A fitted model's guesses (not calculations).

a-Al0.46Si0.39La0.15O1.7 | ML-DFT (r2SCAN) (remark: a learned potential made the glass) | estimated E_gap (incl. tail states) 4.3 eV